Estimated by a model fitted to DFT

We ran ML-estimated r2SCAN+rVV10 on Ni3B(011) on top of NiSb(10-10) and found that its W_sep is 2.64 J/m².